melt-quenched amorphous Zn0.72Ba0.18In0.1O1.05 | ML-r2SCAN+rVV10 (remark: a learned potential made the glass) | density: 5.7 g/cm³
melt-quenched amorphous In0.11Ge0.42Se0.12S0.35 | ML-r2SCAN with HSE06's shift (remark: a learned potential made the glass; this method failed a lab check) | predicted Tauc gap: 0.7 eV
InAs(100)–VNi2Ga interface | ML-r²SCAN | interface energy: 0.6 J/m²
LiSr2SmH4O2 (I4/mmm), (105) surface | ML-r²SCAN | surface energy: 0.7 J/m²
Pb2Bi7Se (R3m, rhombohedral) | ML-r2SCAN+rVV10 | plasma frequency: 2.7 eV
AlAs0.875Sb0.125/In0.5Al0.5As0.375P0.625 on AlAs0.6875Sb0.3125(001) | ML-HSE06 + spin-orbit coupling (remark: this method failed a lab check) | electron barrier from the first layer into the second: 0.1 eV
film of W(110) on Ta-terminated Ta2B(001) | ML-r2SCAN+rVV10 (remark: this method failed a lab check) | work of separation: 5.8 J/m²
GaSb(100)–Os interface | ML-r²SCAN | interface energy: 1.7 J/m²
melt-quenched amorphous B0.45C0.19N0.36 (density 1.877 g/cm³) | ML-r2SCAN+rVV10 (remark: a learned potential made the glass) | Young's modulus: 152 GPa
LaBS3(131) (C2/m, monoclinic), from the bulk band edges | ML-r2SCAN+rVV10 | ionization potential: 5.7 eV
film of Cu(111) on SrSnO3(001) | ML-r2SCAN+rVV10 with HSE06 band edges | electron barrier: 0.4 eV
4H-SiC(0001)–Hf3Rh5 interface | ML-r²SCAN | interface energy: 1.6 J/m²
NiIrNb4 (Cmmm, orthorhombic) | ML-r2SCAN+U | shear modulus: 81 GPa
Y3In3Ir4Rh2(111) (Pnma, orthorhombic) | ML-r²SCAN | work function: 3.8 eV
Zn4S3Se (P-43m) | ML-HSE06+D3 | energy of formation: -0.9 eV per atom
cubic CoSi(100) on a cubic CaS(100) substrate | ML-r2SCAN+rVV10 (remark: this method failed a lab check) | work of separation: 1.0 J/m²
Pd5Cu2Mo (I4/mmm, tetragonal) | ML-r²SCAN | plasma frequency: 3.7 eV
MgSrPt(011) (Imma, orthorhombic) | ML-r²SCAN | work function: 2.5 eV
amorphous Sb22Te72Se6 | ML-r2SCAN+D3 (remark: a learned potential made the glass) | formation energy: 0.0 eV/atom
CsGeMnO4 (Pnma, orthorhombic) | ML-HSE06 | electronic permittivity: 3.3
Zr16GaSi7 (I422, tetragonal) | ML-r²SCAN | bulk modulus: 129 GPa
Pd(100)/ML GaS | ML-r2SCAN+rVV10 | unrelaxed work of separation: 1.3 J/m²
MgMnO3 (R-3, rhombohedral), Mg self-interstitial | ML-r2SCAN with HSE06 band edges (remark: further charges may be stable) | transition level above valence band (+1/0): 3.3 eV
monoclinic Lu2WO6(001) on a cubic GaAs(111)A substrate, lattice match 2 | ML-r2SCAN+rVV10 with HSE06 band edges | valence offset (film less substrate): -3.9 eV